Estimates, from a fitted model

Columns: ML-estimated enthalpy of formation [eV per atom]; ML-estimated Debye temperature Θ_D [K]; ML-estimated Young's modulus [gigapascals]; ML-estimated thermal conductivity λ [W/(cm K)]; ML-estimated Hill shear modulus [GPa]
Eu2Sn2S5 = -1.38 229 57 0.0111 22.7
ZnSN5 = 0.38 284 31.1 0.0248 11.9
Zr3Si = -0.63 312 166 0.066 63
P0.666Pd0.451Ir0.451Au0.432 = -0.40 232 136 0.101 51
K2WO3 (P21/c, monoclinic) = -2.01 275 63 0.0292 24.6
Bi0.08CoGd0.92O2.968 = -2.53 455 227 0.0447 90
SrP4 = -0.62 276 47.8 0.0184 18.9
Zn17Br2 = -0.22 264 77 0.216 28.7
Pt51Zr14 = -0.93 289 277 0.247 104
ScBr3 = -1.99 165 25.9 0.0170 10.0
PdCl4 (Fdd2, orthorhombic) = -0.40 168 21.0 0.0298 7.9
LaAg6ClO4 = -1.03 195 49.4 0.0070 18.3
AuSi (Pnma, orthorhombic) = -0.06 236 105 0.288 37.9
Dy4Ge3O12 (P-1, triclinic) = -3.06 400 147 0.0351 55
In3Ni1.8Co0.2 = -0.20 290 137 0.53 52
NiAg = 0.15 291 126 0.85 45.6